ML estimates for known or invented materials:

ML-r²SCAN and r²SCAN+rVV10 gives potassium hexabromostannate(IV) (K2SnBr6) in Fm-3m, no. 225 an electronic permittivity of 3.40. ML-r2SCAN meta-GGA gives BaSnCl6 in R-3 an electronic permittivity by r2SCAN of 3.12. ML-r2SCAN meta-GGA predicts that Nb4O11 in C2, no. 5 has an electronic permittivity of 5.33. ML-r2SCAN meta-GGA predicts that FO3PZn in P-1, no. 2 has an electronic permittivity by r2SCAN of 2.48.